an ML model of a learned potential gives amorphous Fe94Ti6 oxynitride with 29% N a mass density ρm of 4.32 g cm⁻³.
an ML model of a learned potential gives non-crystalline Sr0.48Al0.32Si0.2Ox a mass density ρm of 3.62 g cm⁻³.
an ML model of a learned potential predicts that non-crystalline Te0.49Ge0.38Si0.13 has a mass density ρm of 4.94 g cm⁻³.
an ML model of a learned potential gives amorphous Ta70Al24Ti6 oxynitride with 9% N a mass density ρm of 6.02 g cm⁻³.
an ML model of a learned potential gives amorphous Si79Zr14La7 oxynitride with 34% N a mass density ρm of 3.30 g cm⁻³.
an ML model of a learned potential predicts that amorphous Ge9Se91 has a mass density ρm of 4.02 g cm⁻³.
an ML model of a learned potential gives non-crystalline Si0.45Y0.3Sc0.16Al0.09Ox a mass density ρm of 3.51 g cm⁻³.
an ML model of a learned potential predicts that non-crystalline Se0.86Si0.09Ge0.05 has a mass density ρm of 3.78 g cm⁻³.
an ML model of a learned potential gives non-crystalline silicon strontium yttrium oxynitride (Si0.73Sr0.22Y0.05O1.411N0.23) a mass density ρm of 3.06 g cm⁻³.
an ML model of a learned potential predicts that amorphous P50Sb18Te24Se8 has a mass density ρm of 4.84 g cm⁻³.
an ML model of a learned potential predicts that amorphous Ge17Si14Se52Ga17 has a mass density ρm of 4.22 g cm⁻³.
an ML model of a learned potential predicts that non-crystalline Si0.64Al0.3La0.06Ox has a mass density ρm of 2.60 g cm⁻³.
an ML model of a learned potential gives amorphous As68Al32 oxynitride with 35% N a mass density ρm of 3.86 g cm⁻³.
an ML model of a learned potential predicts that non-crystalline Se0.67Te0.15Ge0.14Si0.04 has a mass density ρm of 4.20 g cm⁻³.
an ML model of a learned potential gives amorphous Sb55Sr32Al13 oxynitride with 36% N a mass density ρm of 4.62 g cm⁻³.
an ML model of a learned potential predicts that a-Ge22Si29S49 has a mass density ρm of 2.32 g cm⁻³.
an ML model of a learned potential predicts that amorphous Ge18Se74S8 has a mass density ρm of 3.82 g cm⁻³.
an ML model of a learned potential predicts that non-crystalline Te0.41As0.35Se0.24 has a mass density ρm of 5.01 g cm⁻³.
an ML model of a learned potential predicts that non-crystalline Se0.6Te0.16As0.14Al0.1 has a mass density ρm of 4.44 g cm⁻³.
an ML model of a learned potential predicts that non-crystalline S0.39Te0.38As0.18Ge0.05 has a mass density ρm of 4.22 g cm⁻³.
an ML model of a learned potential gives non-crystalline S0.6As0.23Ga0.11Ge0.06 a mass density ρm of 3.04 g cm⁻³.
an ML model of a learned potential predicts that non-crystalline strontium silicon tantalum oxynitride (Sr0.36Si0.34Ta0.3O0.952N0.559) has a mass density ρm of 5.16 g cm⁻³.
an ML model of a learned potential predicts that amorphous As29Si18Sb11Te35Se7 has a mass density ρm of 4.72 g cm⁻³.
an ML model of a learned potential gives non-crystalline Sc0.49Si0.37Al0.14Ox a mass density ρm of 3.07 g cm⁻³.
an ML model of a learned potential predicts that amorphous Sb27Ga22Se51 has a mass density ρm of 5.14 g cm⁻³.
an ML model of a learned potential predicts that amorphous Sc62La19Si12Ti7 oxide has a mass density ρm of 4.30 g cm⁻³.
an ML model of a learned potential predicts that non-crystalline silicon tantalum strontium oxynitride (Si0.73Ta0.22Sr0.05O1.231N0.553) has a mass density ρm of 3.92 g cm⁻³.
an ML model of a learned potential gives amorphous Ta54Sb46 oxynitride with 21% N a mass density ρm of 6.09 g cm⁻³.
an ML model of a learned potential predicts that amorphous Si58Ti23Al13La6 oxynitride with 27% N has a mass density ρm of 3.16 g cm⁻³.
an ML model of a learned potential gives amorphous As48Al29Sr23 oxynitride with 30% N a mass density ρm of 3.97 g cm⁻³.
an ML model of a learned potential predicts that non-crystalline Se0.58Te0.32Ge0.1 has a mass density ρm of 4.69 g cm⁻³.
an ML model of a learned potential gives amorphous La46S45Ti9 oxide a mass density ρm of 4.52 g cm⁻³.